Predictions of a model fitted to DFT for real and hypothetical materials (not calculations).

We ran ML-r²SCAN+rVV10 on amorphous Se43Te26As16Ge15 (remark: a learned potential made the glass) and found that its Young's modulus is 16.2 GPa.
We ran ML-r²SCAN+rVV10 on amorphous Y2O3-ZrO2-Ta2O5 (molar ratio 30.1:52.9:16.9) (remark: a learned potential made the glass) and found that its Young's modulus is 121 GPa.